{"formula": "MoSeO", "sg": "P-3m1, trigonal", "xc": "ML-hybrid DFT (HSE06)", "α_el [Å³ per formula unit]": 8.5}